H2 Li4 O3 (space group I4/mmm)
functional: ML-r²SCAN
electronic contribution to the dielectric constant: 2.38

CsAgTe3 (space group C2/c)
functional: ML-HSE06
electronic contribution to the dielectric constant: 10.2